# Properties predicted by machine learning for materials that may not exist

Within ML-DD-RSH-CAM, antisite Se on the Sb sublattice (Se_Sb) in KSbSe3 (space group Pnma, No. 62) (remark: further charges may be stable) is found to have a transition level above valence band (0/-1) of 0.77 eV.